Properties predicted by machine learning for real and hypothetical materials (not calculations).

Sc₂WO₆ [P4₂/mnm], Mn substituting for Sc
functional: ML-r²SCAN with HSE06 band edges
remark: further charges may be stable
transition level ε(+/0) measured from the VBM: 1.82 eV

InAl₃As₄ [P4̄3m], As on the In site
functional: ML-DFT-HSE06
remark: further charges may be stable
transition level ε(+/0) measured from the VBM: 1.10 eV

MgZn₃Cd₂O₆ [I4̄m2], interstitial H atom
functional: ML-r²SCAN with HSE06 band edges
remark: further charges may be stable
transition level ε(+/0) measured from the VBM: 2.05 eV

AgCuZnSnSe₄ [I4̄], Mg substituting for Cu
functional: ML-r²SCAN+rVV10 with HSE06 band edges
remark: further charges may be stable
transition level ε(+/0) measured from the VBM: 0.72 eV

silver ditungstate (Ag₂W₂O₇) [P1̄], Mn substituting for W
functional: ML-DD-RSH-CAM
remark: further charges may be stable
transition level ε(+/0) measured from the VBM: 0.01 eV

SrAgScSe₂S [Cmcm], Hf substituting for Sc
functional: ML-DFT-HSE06
remark: further charges may be stable
transition level ε(+/0) measured from the VBM: 1.68 eV

Sr₂CuGaO₃S [P4/nmm], Si substituting for Ga
functional: ML-r²SCAN with HSE06 band edges
remark: further charges may be stable
transition level ε(+/0) measured from the VBM: 2.03 eV

MgTi2O2(PO4)2 [P21/c], Ti on Mg's site
functional: ML-DFT-HSE06
remark: further charges may be stable
transition level ε(+/0) measured from the VBM: 4.61 eV

Ga₇AlO₁₂ [P1̄], F substituting for O
functional: ML-r²SCAN with HSE06 band edges
remark: further charges may be stable
transition level ε(+/0) measured from the VBM: 4.36 eV

silicon carbide (SiC) [F4̄3m], Zn substituting for C
functional: ML-DFT-r2SCAN
remark: further charges may be stable
transition level ε(+/0) measured from the VBM: 1.42 eV

K₅Na₃Mo₄O₁₆ [P1], Ca substituting for Na
functional: ML-r²SCAN with HSE06 band edges
remark: further charges may be stable
transition level ε(+/0) measured from the VBM: 4.73 eV

LiBeN [P21/c], Cu on Be's site
functional: ML-DFT-HSE06
remark: further charges may be stable
transition level ε(+/0) measured from the VBM: 0.40 eV